Task: estimate the ML-r2SCAN+U result for Na$_7$Mn$_7$O$_{12}$(O$_2$)$_2$ (001) [Cmcm].
Answer: VBM depth below vacuum 3.70 eV

Task: estimate the ML-r2SCAN meta-GGA result for Al$_2$(NH$_2$)F$_5$ (10-1) [C2].
Answer: VBM depth below vacuum 8.03 eV

Q: What does ML-r2SCAN meta-GGA give for InSbTe (011) [P2$_1$/m]?
A: The VBM depth below vacuum is 5.04 eV.

Q: What does ML-r2SCAN+rVV10 give for LiCu$_2$SbS$_4$ (001) [I-42m]?
A: The VBM depth below vacuum is 5.23 eV.

Task: estimate the ML-r2SCAN+rVV10 result for the (100) surface of Sr2Y2Se5 [C2/m].
Answer: VBM depth below vacuum 5.08 eV

Task: estimate the ML-r2SCAN+U+rVV10 result for MgGeO$_3$ (10-1) [P2$_1$/c].
Answer: VBM depth below vacuum 7.40 eV

Task: estimate the ML-r2SCAN meta-GGA result for In$_3$VO$_7$ (101) [P2$_1$/m].
Answer: VBM depth below vacuum 7.07 eV

Q: What does ML-r2SCAN meta-GGA give for the (20-1) surface of CuV2O6 [C2/m]?
A: The VBM depth below vacuum is 8.17 eV.

Q: What does ML-r2SCAN+rVV10 give for Rb$_2$TiBr$_4$F$_2$ (100) [I4/mmm]?
A: The VBM depth below vacuum is 6.63 eV.

Q: What does ML-r2SCAN+rVV10 give for the (110) surface of CoScTe [F-43m]?
A: The VBM depth below vacuum is 3.64 eV.

Q: What does ML-r2SCAN meta-GGA give for Li$_4$BaN$_2$ (100) [I4$_1$/amd]?
A: The VBM depth below vacuum is 2.32 eV.

Q: What does ML-r2SCAN+rVV10 give for ZnCdTe$_2$ (11-28) [P6$_3$/mmc]?
A: The VBM depth below vacuum is 5.36 eV.

Q: What does ML-r2SCAN meta-GGA give for Ba$_2$GaBiO (100) [P2$_1$/m]?
A: The VBM depth below vacuum is 2.53 eV.

Task: estimate the ML-r2SCAN+rVV10 result for Mn$_{16}$Zn$_3$CdSe$_5$S$_{15}$ (0001) [R3m].
Answer: VBM depth below vacuum 5.58 eV

Q: What does ML-r2SCAN+rVV10 give for Li$_2$SiTe$_2$Se (100) [Cmc2$_1$]?
A: The VBM depth below vacuum is 5.47 eV.

Q: What does ML-r2SCAN meta-GGA give for Na$_3$ScIn$_2$S$_6$ (111) [C2/m]?
A: The VBM depth below vacuum is 5.45 eV.